compound, symmetry, method, m_e* [m0]
Ca2Zn3(PO4)2(GeO3)2, P21/c, ML-r²SCAN, 0.45